| compound | symmetry | case | theory | remark | result |
|---|---|---|---|---|---|
| Ca5Zr3F22 | P21212 | (001) surface, from the bulk band edges | ML-HSE06 | - | VBM depth below vacuum 10.1 eV |
| Al5Y4 | P63mc | - | ML-r²SCAN | - | predicted band gap 0.0 eV |
| amorphous Zr–Zn–N (55 at.% Zr, 35 at.% Zn and 10 at.% N) | - | - | ML-r²SCAN | a learned potential made the glass | formation energy per atom -0.4 eV/atom |
| La3PuV4Se12 | Pm | - | ML-r²SCAN | - | enthalpy of formation -1.6 eV/atom |
| cubic Zn4In3GaSb4 | P-43m, No. 215 | - | ML-r²SCAN | - | bulk elastic modulus 50 GPa |
| cubic Ag2W2O7 (silver ditungstate) | Fd-3m, No. 227 | (111) face | ML-r²SCAN | - | surface energy σ 0.8 J m-2 |
| trigonal MgSc8BeGa7Cu7 | P3m1, No. 156 | - | ML-r²SCAN | - | bulk elastic modulus 97 GPa |
| K-doped Ti at 700 K | - | - | ML-r²SCAN | - | free energy of solute segregation to grain boundaries -0.5 eV |